## hexagonal Ca2NiRhP2 (No. 187)
ML-r²SCAN results
modulus of elasticity in tension: 112 GPa